Machine-learning estimates, not calculations

Task: estimate the surrogate r2SCAN+rVV10 result for tetragonal MnGa (001) on top of orthorhombic PtSi (101).
Answer: work of separation 3.52 J/m²

Q: What does surrogate r2SCAN+rVV10 give for R-3m RbErO2(0001) on P63/mmc AgCoO2(0001)?
A: The work of separation is 0.73 J/m².

Task: estimate the surrogate r2SCAN+rVV10 result for tetragonal TaO$_2$ (101) on top of columbite-type MgNb$_2$O$_6$ (100) (remark: this method failed a lab check: work of separation).
Answer: work of separation 1.64 J/m²

Task: estimate the surrogate r2SCAN+rVV10 result for P6/mmm ScB2(0001) on P63/mmc Ti3AlC2(0001).
Answer: work of separation 8.8 J/m²

Q: What does surrogate r2SCAN+rVV10 give for hexagonal WSe$_2$ (0001) on top of tetragonal ThOS (001)?
A: The work of separation is 0.31 J/m².

Task: estimate the surrogate r2SCAN+rVV10 result for hexagonal Tm (0001) on top of trigonal BaMg$_2$Sb$_2$ (10-11) (remark: this method failed a lab check: work of separation).
Answer: work of separation 1.29 J/m²

Task: estimate the surrogate r2SCAN+rVV10 result for NiAl(110) on Ta2B(101) (CuAl2 structure) (remark: this method has passed no lab check, and failed one on pairs that react).
Answer: work of separation 3.89 J/m²

Task: estimate the surrogate r2SCAN+rVV10 result for orthorhombic ScGe$_2$ (021) on top of cubic CoGa (110).
Answer: work of separation 2.49 J/m²

Task: estimate the surrogate r2SCAN+rVV10 result for rhombohedral KErS$_2$ (0001) on top of tetragonal SnF$_4$ (001).
Answer: work of separation 0.34 J/m²

Q: What does surrogate r2SCAN+rVV10 give for CrB-type NiB (111) on top of body-centered cubic Mo (100)?
A: The work of separation is 4.54 J/m².

Q: What does surrogate r2SCAN+rVV10 give for orthorhombic CaZrO$_3$ (001) on top of cubic InP (110)?
A: The work of separation is 1.32 J/m².

Q: What does surrogate r2SCAN+rVV10 give for cubic La (100) on top of B2 TlCl (100) (remark: this method failed a lab check: work of separation)?
A: The work of separation is 0.54 J/m².

Task: estimate the surrogate r2SCAN+rVV10 result for K2NiF4-type Ba$_2$ZrS$_4$ (001) on top of rhombohedral Fe$_2$O$_3$ (10-11).
Answer: work of separation 1.04 J/m²

Q: What does surrogate r2SCAN+rVV10 give for cubic Rb$_2$Se (110) on top of orthorhombic Sr$_2$Ta$_2$O$_7$ (010)?
A: The work of separation is 0.75 J/m².

Q: What does surrogate r2SCAN+rVV10 give for cubic PrH$_2$ (111) on top of monoclinic BiVO$_4$ (110) (remark: this method failed a lab check: work of separation)?
A: The work of separation is 1.72 J/m².

Task: estimate the surrogate r2SCAN+rVV10 result for B2 TmTl (111) on top of cubic Li$_2$AgSb (110) (remark: this method failed a lab check: work of separation).
Answer: work of separation 1.4 J/m²